Estimates, from a fitted model

Columns: ML-estimated electron affinity [eV]; ML-estimated thermal conductivity κ [W/(m K)]; ML-estimated average volume per atom [Å³]
NdEr2CrSe3S3 = 4.86 1.02 21.5
EuPd2Se5 = 4.64 1.33 22.1
Zn0.17Sn1.83Se2 = 4.09 0.90 26.9
Zn1.69Sn0.31N2 = 3.87 10.0 11.69
CH6NSnF3 = 2.39 1.07 10.12
As0.03P0.97 = 3.98 13.9 20.3
SnC6N5H5S2 = 2.85 2.19 14.19
AsO3 = 6.26 12.9 12.95